Estimates from a network trained on simulations for real and hypothetical materials

ML-DFT-r2SCAN run on BeBa3Sb in Pm-3m, (110) slab finished: work function = 2.1 eV
ML-r2SCAN+rVV10 run on RbYAs2S7 in C2/m finished: mean lattice thermal conductivity with one isotope of each element at 300 K by the Boltzmann equation in r2SCAN = 0.5 W/(m K)
ML-DFT-r2SCAN run on Ni2CoIn12Sc6Ba3 in P-3 finished: formation energy = -0.5 eV per atom
ML-r2SCAN+rVV10 with HSE06 band edges run on rhombohedral YOF (0001)/tetragonal InGaAs2 (100) [zincblende (110)] heterojunction finished: valence offset (film less substrate) = -3.3 eV
ML-r2SCAN with HSE06 band edges run on MgHgZn2S4 in I-42m, F on S's site, in the growth that favours it most (remark: further charges may be stable) finished: formation energy with Fermi level in mid gap = 1.5 eV
ML-DFT-r2SCAN run on Gd3NbO7 in C2221, at 300 K finished: isotopically pure lattice thermal conductivity = 2.2 W/(m K)
ML-DFT-r2SCAN run on Pb/InGaP2 (001) Schottky contact finished: interface energy = 0.5 J/m²
ML-r2SCAN+rVV10 run on Y4GeBi2 in R-3 finished: estimated band gap = 0.0 eV
ML-G0W0 with spin-orbit coupling run on Li11TiP5 in Cm finished: estimated band gap = 1.6 eV
ML-DD-RSH-CAM run on RuSeS in P63mc, Se-on-Ru antisite defect (remark: further charges may be stable) finished: transition level above valence band (0/-1) = 1.1 eV
ML-r2SCAN+rVV10 run on amorphous Ta70Al16Y14 oxide (remark: a learned potential made the glass) finished: density = 6.9 g/cm³
ML-DFT-r2SCAN run on Mg8Ir24Ga15Bi in Cmm2, (001) surface finished: surface energy = 1.7 J/m²
ML-DFT-r2SCAN run on Sc2SiBTe in P-6m2, (11-24) slab finished: work function = 3.8 eV
ML-DFT-r2SCAN run on Fe2ZrSiC in Cmcm finished: resistivity at 300 K = 46 μΩ cm
ML-r2SCAN and r2SCAN+rVV10 run on Rb2Ca3UPSe9 in C2/m finished: electronic permittivity = 5.0
ML-HSE06 + SOC run on In0.4375Ga0.5625As/Al0.3125Ga0.6875As0.875P0.125 on In0.4375Al0.5625As0.375P0.625(001) (remark: this method failed a lab check) finished: electron barrier from the first layer into the second = 0.6 eV
ML-r2SCAN+rVV10 with HSE06 band edges run on 1L-PtSe2/PdTe2 (remark: this method failed a lab check) finished: electron barrier = 0.7 eV
ML-DFT-r2SCAN run on Be4Rh in I4/m finished: formation energy = -0.4 eV per atom
ML-RPBE run on Si4Ge6Pd9Pt6 in I4/mmm, (001) slab finished: work function = 4.6 eV
ML-DFT-r2SCAN run on WV2Mg4O12 in P312 (remark: without LO-TO splitting) finished: highest zone-center phonon frequency = 900 cm⁻¹
ML-DFT-r2SCAN run on V4YGd3O16 in P3 finished: formation energy = -3.2 eV per atom
ML-r2SCAN+rVV10 run on CsMgTeF in P-42m finished: shear modulus = 13 GPa
ML-DFT-r2SCAN run on TaScMg2O6 in P21/m finished: static dielectric constant = 30
ML-r2SCAN+rVV10 run on PtO2 in P-3m1 (remark: without LO-TO splitting) finished: highest zone-center phonon frequency = 592 cm⁻¹
ML-r2SCAN+rVV10 run on C4H10N4Na2O7 in P-1 finished: mean electron effective mass = 13 electron masses
ML-DFT-r2SCAN run on amorphous Ni–Au–P (50 at.% Ni, 34 at.% Au and 16 at.% P) (remark: a learned potential made the glass; the modulus is about 15% above a fully relaxed glass's) finished: Young's modulus = 79 GPa
ML-DFT-r2SCAN run on ZrCa6Sr2Ge7O24 in P1, pair of Ge_Zr and Zr_Ge antisite defects, charge: 0 finished: energy to exchange two nearby atoms = 1.0 eV
ML-HSE06 + SOC run on junction between InxGa1−xAs (x = 0.3125) and In0.375Al0.625As0.75Sb0.25, (001) orientation, at the in-plane lattice constant of GaAs (remark: this method failed a lab check) finished: hole barrier from the first layer into the second = -0.1 eV
ML-DFT-HSE06 run on KBiO3 in R-3 finished: electronic permittivity = 3.5
ML-r2SCAN+rVV10 run on La3AlVS7 in P63 finished: formation energy = -2.1 eV per atom
ML-r2SCAN+rVV10 run on amorphous TaZrNbGaOx (Ta:Zr:Nb:Ga = 66:16:13:5) (remark: a learned potential made the glass) finished: formation energy = -3.1 eV/atom
ML-r2SCAN+rVV10 run on P63/mmc V2AlC(0001) on Ia-3d Y3Al5O12(110) (remark: this method failed a lab check) finished: work of separation = 2.3 J/m²